cubic Mn6Zn3Cu2AgF6 (P213)
functional: ML-DFT (r2SCAN)
net spin moment: 0.001 μ_B/atom

monoclinic Nb2Co3Ag3Te16 (niobium cobalt silver telluride) (C2/m)
functional: ML-r²SCAN+rVV10
net spin moment: 0.000 μ_B/atom